Estimates, from a fitted model

# ML-estimated shear modulus [GPa]; ML-estimated thermal conductivity [W/mK]; ML-estimated volume per atom [Å³]
Ta<sub>0.75</sub>Ti<sub>0.25</sub> (Im-3m, No. 229): 49.1 24.8 17.9
Ce<sub>0.9</sub>Pr<sub>0.1</sub>O<sub>0.935</sub>: 65 9.8 16.8
Ga<sub>4</sub>Hf<sub>5</sub>: 79 12.1 18.8
MnGe<sub>2</sub>: 60 10.6 15.0
NbI: 17.3 3.58 27
Ti1.5Ru1.5Al1.1C1.8 (P63/mmc): 106 15.6 12.0
Ba<sub>0.983</sub>Ga<sub>0.017</sub>CO<sub>3</sub>: 22.8 2.27 15.0
La2CdAl2O7 (I4/mmm): 87 3.24 11.9
P<sub>0.97</sub>Al<sub>0.03</sub>: 19.5 9.9 22
TiN<sub>0.098</sub>C<sub>0.882</sub>: 198 36.4 10.5
Bi<sub>2</sub>Fe<sub>3</sub>: 31.0 5.5 18.2
Fe<sub>2</sub>Nd<sub>5</sub>Si<sub>6</sub>: 51 2.21 21
Ti5MoC6: 200 27.6 10.3
Sn<sub>4</sub>Au<sub>3</sub>: 20.5 31.7 23
InNa<sub>3</sub>F<sub>6</sub>: 21.9 2.83 13.6
Zr<sub>5</sub>Si<sub>4</sub>Rh<sub>2</sub> (Pbam, No. 55): 98 11.8 17.1